Surrogate-model predictions

Crystal; System; Functional; Energy gain upon S_O(-2) + F_i(-1) → S_O–F_i(-3) [eV]
polar orthorhombic HfO2; F at an interstitial site and S occupying one O site on neighbouring sites; estimated HSE06; 0.52